Estimates for ideal, clean interfaces

* film of I4/mmm Ba$_{2}$ZrS$_{4}$ (001) on F$\bar{4}$3m GaN (100): ML-estimated r2SCAN+rVV10 work of separation per unit area 1.05 J m⁻²